Surrogate-model predictions

[ML-predicted r2SCAN+rVV10] Fm-3m Pt(111) on P21 HfZrO4(102) [ferroelectric hafnia (210)] (remark: this method failed a lab check: work of separation): work of separation W_sep = 1.5 J/m^2
[ML-predicted r2SCAN+rVV10] P-3m1 Ni2In3(0001) on P21/m ZrSe3(001) (remark: this method failed a lab check: work of separation): work of separation W_sep = 0.8 J/m^2
[ML-predicted r2SCAN+rVV10] Nb3Al2C(100) [P4132] on a NaF(100) [Fm-3m] substrate (remark: this method failed a lab check: work of separation): work of separation W_sep = 0.8 J/m^2
[ML-predicted r2SCAN+rVV10] P42/nmc ZrO2(100) on Pnma SnSe(100): work of separation W_sep = 0.6 J/m^2
[ML-predicted r2SCAN+rVV10] YP(100) [Fm-3m] on a TaIr3(111) [Pm-3m] substrate: work of separation W_sep = 2.6 J/m^2
[ML-predicted r2SCAN+rVV10] Pmmn Ag3Sn(001) on Fm-3m Pt(100): work of separation W_sep = 3.2 J/m^2
[ML-predicted r2SCAN+rVV10] Fd-3m YRh2(100) on I4/mcm Cr5B3(001): work of separation W_sep = 4.5 J/m^2
[ML-predicted r2SCAN+rVV10] K(110)–rock salt-type NbC(001) interface (remark: this method has passed no lab check, and failed one on pairs that react): work of separation W_sep = 0.7 J/m^2
[ML-predicted r2SCAN+rVV10] Pm-3m TiRu(111) on Fm-3m MgS(100) (remark: this method failed a lab check: work of separation): work of separation W_sep = 1.9 J/m^2
[ML-predicted r2SCAN+rVV10] Pd(110) [Fm-3m] on a Rh2P(110) [Fm-3m] substrate: work of separation W_sep = 3.8 J/m^2
[ML-predicted r2SCAN+rVV10] GaSe(0001) [P-6m2] on a Li2Se(111) [Fm-3m] substrate: work of separation W_sep = 0.2 J/m^2
[ML-predicted r2SCAN+rVV10] ScS(100) [Fm-3m] on a Ta5N6(10-10) [P63/mcm] substrate: work of separation W_sep = 3.1 J/m^2
[ML-predicted r2SCAN+rVV10] W(110)–Mg-ended aluminium diboride-type MgB2(0001) interface (remark: this method has passed no lab check, and failed one on pairs that react): work of separation W_sep = 3.2 J/m^2
[ML-predicted r2SCAN+rVV10] LaPb3(100) [Pm-3m] on a KO(110) [Cmce] substrate (remark: this method failed a lab check: work of separation): work of separation W_sep = 0.9 J/m^2
[ML-predicted r2SCAN+rVV10] Ag(100) [Fm-3m] on a Bi(0001) [R-3m] substrate: work of separation W_sep = 1 J/m^2
[ML-predicted r2SCAN+rVV10] Co2FeAl(111) [Fm-3m] on an InSe(0001) [P63/mmc] substrate (remark: this method failed a lab check: work of separation): work of separation W_sep = 1.5 J/m^2
[ML-predicted r2SCAN+rVV10] TiNiSn(100) [F-43m] on an InN(11-20) [P63mc] substrate: work of separation W_sep = 3 J/m^2
[ML-predicted r2SCAN+rVV10] Mg(0001) [P63/mmc] on a KLaTe2(11-20) [R-3m] substrate (remark: this method failed a lab check: work of separation): work of separation W_sep = 0.5 J/m^2
[ML-predicted r2SCAN+rVV10] I4/mcm Ta2Si(211) on P6/mmm YCu5(10-10): work of separation W_sep = 3.3 J/m^2
[ML-predicted r2SCAN+rVV10] LaOCl(001) [P4/nmm] on a PbZrO3(001) [Pbam] substrate: work of separation W_sep = 0.8 J/m^2
[ML-predicted r2SCAN+rVV10] Ti2AlC(0001) [P63/mmc] on a ZrPtGe(001) [Pnma] substrate: work of separation W_sep = 4.5 J/m^2
[ML-predicted r2SCAN+rVV10] PtIn2(111) [Fm-3m] on a Ga4GeO8(20-1) [C2/m] substrate (remark: this method failed a lab check: work of separation): work of separation W_sep = 0.7 J/m^2
[ML-predicted r2SCAN+rVV10] Pm-3m ScPd3(111) on Pm-3m Pd3Sn(111): work of separation W_sep = 3.5 J/m^2
[ML-predicted r2SCAN+rVV10] ThP(100) [Fm-3m] on a Co3O4(100) [Fd-3m] substrate (remark: this method failed a lab check: work of separation): work of separation W_sep = 4.6 J/m^2